| Formula | Symmetry | Case | Method | Remark | Transition level above valence band (0/-1) [eV] |
|---|---|---|---|---|---|
| Mg2HfO4 | C2/m, monoclinic | Te_{Hf} center | ML-DD-RSH-CAM | further charges may be stable | 5.7 |
| magnesium silicon phosphide | I-42d, tetragonal | vanadium atom occupying a magnesium lattice site | ML-r2SCAN with HSE06 band edges | further charges may be stable | 2.3 |
| Zn2BeO3 | Imm2 | F on O's site | ML-HSE06 | further charges may be stable | 3.7 |
| 1:2 ordered perovskite barium magnesium niobate | - | Se_{O} center | ML-r2SCAN with HSE06 band edges | further charges may be stable | 4.0 |
| GaAl7O12 | R-3 | N on O's site | ML-HSE06 | further charges may be stable | 2.8 |
| Sr5Be6Cd4Sb10 | R3m | Ga on Sb's site | ML-HSE06 | further charges may be stable | 0.1 |
| SrLa2O4 | Fd-3m, cubic | Eu_{La} center | ML-HSE06 | further charges may be stable | 3.7 |
| Ag2Al2SeS3 | C2, monoclinic | As_{S} center | ML-HSE06 | further charges may be stable | 1.4 |
| SrPoO3 | P-6m2, hexagonal | V_{O} center | ML-r2SCAN with HSE06 band edges | further charges may be stable | 2.4 |
| Y4Mg3S9 | I41/amd, tetragonal | S_{Y} center | ML-r2SCAN+rVV10 with HSE06 band edges | further charges may be stable | 1.3 |
| BaSn2(OH)6 | R-3, rhombohedral | Al_{Sn} center | ML-r2SCAN with HSE06 band edges | further charges may be stable | 2.8 |
| ZnGa2GeN4 | I-42m, tetragonal | Ga_{Ge} center | ML-r2SCAN with HSE06 band edges | further charges may be stable | 0.4 |
| Na4CrRh3S8 | P21, monoclinic | Cr_{Rh} center | ML-HSE06 | further charges may be stable | 1.4 |
| lithium cyanamide | I4/mmm, tetragonal | Th_{Li} center | ML-r2SCAN with HSE06 band edges | further charges may be stable | 4.3 |
| NaCaP | P-62m | interstitial P | ML-DD-RSH-CAM | further charges may be stable | 1.0 |
| CoAlO(BO3) | Ccc2, orthorhombic | vanadium atom occupying a cobalt lattice site | ML-r2SCAN with HSE06 band edges | further charges may be stable | 4.4 |
| SZO | I4/mcm, tetragonal | N_{O} center | ML-HSE06 | further charges may be stable | 2.0 |
| MgZn3Se4 | I-42m | Zn on Se's site | ML-HSE06 | further charges may be stable | 2.5 |
| beta-beryllium oxide | - | As_{O} center | ML-r2SCAN with HSE06 band edges | further charges may be stable | 4.8 |
| Ag2ZnGeS4 | I-4, tetragonal | N_{S} center | ML-r2SCAN with HSE06 band edges | further charges may be stable | 0.7 |
| Ba2Si5N8 | Pmn21, orthorhombic | K_{Ba} center | ML-DD-RSH-CAM | further charges may be stable | 1.1 |
| Al2BiSb | I-42d, tetragonal | Si_{Sb} center | ML-r2SCAN with HSE06 band edges | further charges may be stable | 0.0 |
| Cu2HgSiSe3S | Cm, monoclinic | V_{Cu} center | ML-r2SCAN with HSE06 band edges | further charges may be stable | 0.0 |
| Sr2SiO4 | Pnma | interstitial O | ML-r2SCAN with HSE06 band edges | further charges may be stable | 2.8 |
| AgSbTeS | P3221, trigonal | Ag_{Sb} center | ML-HSE06 | further charges may be stable | 0.0 |
| LiCuCO3 | P21/c, monoclinic | N_{O} center | ML-r2SCAN with HSE06 band edges | further charges may be stable | 1.4 |
| KLi3SiO4 | I41/a, tetragonal | O_{i} center | ML-r2SCAN with HSE06 band edges | further charges may be stable | 3.4 |
| Ba3Al3As5 | R-3c, rhombohedral | Mg_{Al} center | ML-r2SCAN+rVV10 with HSE06 band edges | further charges may be stable | 0.2 |
| bismuth(III) oxide | Pccn, orthorhombic | Mn_{Bi} center | ML-HSE06 | further charges may be stable | 1.6 |
| CsRbCa2Sb2 | P4mm, tetragonal | C_{Sb} center | ML-r2SCAN+rVV10 with HSE06 band edges | further charges may be stable | 1.4 |
| chalcopyrite zinc tin antimonide | - | Cr_{Sb} center | ML-HSE06 | further charges may be stable | 0.1 |
| YOF | P4/nmm | interstitial F | ML-HSE06 | further charges may be stable | 1.0 |